Mn4Cr11Si18 in P2_12_12_1 / ML-r2SCAN / elastic shear modulus 147 GPa
Ca2In4Ga7Ni6Sn3 in P-4m2 / ML-r2SCAN / elastic shear modulus 42.3 GPa